These calculated values have been blurred a little, so none is exact

- alpha-quartz silica in #154, Si-site Mg next to F in an interstitial position: approximate HSE (remark: Mg_Si–F_i(0) can rearrange into a lower defect; Mg_Si–F_i(-1) can rearrange into a lower defect; Mg_Si–F_i can rearrange into a lower defect) acceptor ionization energy (0/-) 1.92 eV
- cubic diamond (carbon), substitutional B next to substitutional Ge: approximate HSE (+/0) charge transition level above the VBM 0.48 eV
- rock-salt magnesium oxide, Mg-site Na next to a missing O atom: approximate HSE pair binding energy for Fermi level at the conduction band minimum (positive means attraction) 0.21 eV
- MoS2 in P63/mmc, Be migration by the interstitial mechanism, bulk 2H, charge +2: approximate r²SCAN migration energy barrier E_m parallel to the (0 0 1) plane 0.99 eV
- cubic gallium arsenide, antisite Ga on the As sublattice next to Ga-site Sn: approximate HSE (remark: Ga_As–Sn_Ga(+1) can rearrange into a lower defect) pair binding energy for (Ga(As)–Sn(Ga))^• formed from Ga(As)^× + Sn(Ga)^• (positive means attraction) 0.44 eV
- rutile tin dioxide, Sn-site Nb next to a missing Sn atom: approximate HSE (remark: the host may rearrange around Nb_Sn–v_Sn(0); Nb_Sn–v_Sn can rearrange into a lower defect) (0/2-) charge transition level above the VBM 2.22 eV
- monoclinic ZrO2 in P21/c, Sc on Zr's site next to a vacancy of O: approximate HSE acceptor ionization energy (0/-) 4.33 eV
- 3C-silicon carbide in #216, Si-site Al next to a missing C atom: approximate HSE pair binding energy for Fermi level at the conduction band minimum (positive means attraction) 0.73 eV
- monoclinic hafnium oxide in #14, Hf-site Ba next to a missing O atom: approximate HSE pair binding energy for Fermi level in the middle of the gap (positive means attraction) 3.17 eV
- α-quartz germanium dioxide in #152, O-site N next to Ge-site P: approximate HSE (+/0) charge transition level above the VBM 1.36 eV
- beta-Ga2O3 in C2/m, Ca on Ga's site next to a vacancy of Ga: approximate HSE (remark: Ca_Ga–v_Ga(-3) may not be converged; Ca_Ga–v_Ga can rearrange into a lower defect) (-/3-) charge transition level above the VBM 2.71 eV
- wurtzite AlN in P63mc, O on N's site next to a vacancy of N: approximate HSE pair binding energy for (O(N)–v(N))′′ formed from O(N)′ + v(N)′ (positive means attraction) 1.55 eV
- hexagonal gallium nitride, N-site O next to H in an interstitial position: approximate HSE pair binding energy for (O(N)–H(i))^× formed from O(N)^• + H(i)′ (positive means attraction) 0.81 eV
- bulk 2H-tungsten disulfide in #194, migration of the Be interstitial, q = +2: approximate r²SCAN migration energy barrier E_m parallel to the (0 0 1) plane 0.77 eV
- θ-alumina in #12, Al-site Hf next to Al-site Mg: approximate HSE pair binding energy for (Hf(Al)–Mg(Al))^× formed from Hf(Al)^• + Mg(Al)′ (positive means attraction) 0.83 eV
- zinc-blende gallium phosphide, Ga-site Mg next to Ga-site Mg: approximate HSE pair binding energy for (Mg(Ga)–Mg(Ga))′ formed from Mg(Ga)′ + Mg(Ga)′ + h⁺ (positive means attraction) 0.38 eV
- diamond cubic silicon in #227, S–vacancy pair: approximate HSE pair binding energy for (S(Si)–v(Si))^× formed from S(Si)^• + v(Si)′ (positive means attraction) 3.01 eV
- diamond-cubic germanium in #227, migration of the Ta interstitial, q = +2, unpaired electrons: 3: approximate r²SCAN 3D migration barrier 0.91 eV
- 2H-tungsten diselenide in #194, Se-site P: approximate HSE acceptor ionization energy (0/-) 0 eV
- ordered Hf0.5Zr0.5O2 in #7, O-site F next to O-site N, ordered mixed crystal: approximate HSE (remark: the host may rearrange around F_O–N_O(+6); F_O–N_O(+6) may not be converged) (6+/4+) charge transition level above the VBM 0.95 eV
- C-type yttrium oxide, Y-site Ge next to Y-site Zr: approximate HSE (-/2-) charge transition level above the VBM 4.88 eV
- bixbyite In2O3 in Ia-3, Zn on In's site next to interstitial F: approximate HSE (remark: Zn_In–F_i(0) can rearrange into a lower defect; the host may rearrange around Zn_In–F_i(0); Zn_In–F_i can rearrange into a lower defect; F_i can rearrange into a lower defect) pair binding energy for (Zn(In)–F(i))^× formed from Zn(In)^× + F(i)^× (positive means attraction) 0.65 eV
- hexagonal lanthanum oxide, La-site Al next to La-site Sr: approximate HSE (0/-) charge transition level below the CBM 4.45 eV